Estimates for ideal, clean interfaces

crystal, theory, remark, work of separation [J/m²]
face-centered cubic Rh(111)/monoclinic Y2SiO5(11-1) interface, estimated r2SCAN+rVV10, this method failed a lab check: work of separation, 1.29
P213 CoSi(111) on Fm-3m K2S(111), estimated r2SCAN+rVV10, this method failed a lab check: work of separation, 0.6
Ta(110) on La2SiO5(−101) (X1 oxyorthosilicate structure), estimated r2SCAN+rVV10, this method failed a lab check: a work of adhesion's change between two substrates, 1.58
cubic LaRu2(110)/orthorhombic ScSi(010) interface, estimated r2SCAN+rVV10, -, 3.17
CdI2-type PdTe2(0001)/tetragonal TiAlN2(001) [rock salt (100)] interface, estimated r2SCAN+rVV10, -, 1.51
trigonal Ti3O(0001)/low-BaSi2O5(100) interface, estimated r2SCAN+rVV10, this method failed a lab check: work of separation, 0.42
I4/mmm Pa(110) on I-42m Cu2ZnGeSe4(101), estimated r2SCAN+rVV10, this method failed a lab check: work of separation, 3.15
rhombohedral Bi2Te2Se(0001)/trigonal ZrSe2(0001) interface, estimated r2SCAN+rVV10, -, 0.23
orthorhombic Nb2C(201)/cubic YMg(110) interface, estimated r2SCAN+rVV10, -, 3.18
cubic LaRu2(110)/monoclinic Bi2O3(10-1) interface, estimated r2SCAN+rVV10, this method failed a lab check: work of separation, 1.94
fcc Cu(111)/tetragonal ZrS(001) interface, estimated r2SCAN+rVV10, -, 1.32
cubic LuPd(100)/cubic Cs2PbCl6(100) interface, estimated r2SCAN+rVV10, this method failed a lab check: work of separation, 1.68